Estimated by a model fitted to DFT

{"formula": "cubic MgAu(100) on orthorhombic La4O4Se3(110)", "xc": "ML-r²SCAN+rVV10", "remark": "this method failed a lab check: work of separation", "ideal work of separation (W_sep) [J m-2]": 1.86}